According to ML-r2SCAN, an amorphous SiO$_2$/HfO$_2$ stack with an oxide layer whose cations are 75% vanadium and 25% sodium (remark: a learned potential made the glass; this method failed a lab check; the HfO2 is largely crystalline) has a threshold voltage shift of -0.73 V. At the ML-r2SCAN level, an amorphous SiO$_2$/HfO$_2$ stack with a layer of vanadium oxide at a cation areal density of 3.6×10¹⁴ cm⁻² (remark: a learned potential made the glass; this method failed a lab check; the HfO2 is largely crystalline) shows a threshold voltage shift of -0.23 V. At the ML-r2SCAN level, an amorphous SiO$_2$/HfO$_2$ stack with an oxide layer whose cations are 75% vanadium and 25% titanium (remark: a learned potential made the glass; this method failed a lab check; the HfO2 is largely crystalline) shows a threshold voltage shift of -0.22 V. According to ML-r2SCAN, amorphous SiO2/HfO2 with an oxide layer of 50% Ti and 50% W (remark: a learned potential made the glass; this method failed a lab check; the HfO2 is largely crystalline) has a threshold voltage shift of -0.18 V. According to ML-r2SCAN, an amorphous SiO$_2$/HfO$_2$ stack with an oxide layer whose cations are 75% boron and 25% praseodymium (remark: a learned potential made the glass; this method failed a lab check; the HfO2 is largely crystalline) has a threshold voltage shift of -0.33 V. According to ML-r2SCAN, an amorphous SiO$_2$/HfO$_2$ stack with an oxide layer whose cations are 50% tellurium and 50% zirconium (remark: a learned potential made the glass; this method failed a lab check; the HfO2 is largely crystalline) has a threshold voltage shift of -0.51 V. At the ML-r2SCAN level, amorphous SiO2/HfO2 with an oxide layer of W, at 3.6×10¹⁴ cations/cm² (remark: a learned potential made the glass; this method failed a lab check; the HfO2 is largely crystalline) shows a threshold voltage shift of -0.22 V. At the ML-r2SCAN level, amorphous SiO2/HfO2 with an oxide layer of 75% Gd and 25% Sn (remark: a learned potential made the glass; this method failed a lab check; the HfO2 is largely crystalline) shows a threshold voltage shift of -0.36 V.